Estimated by a model fitted to DFT

When Mo$_{2}$N (100) (I4$_{1}$/amd) on top of W (110) (Im$\bar{3}$m) is calculated with estimated r2SCAN+rVV10, the ideal work of separation (W$_{sep}$) is 4.47 J/m^2.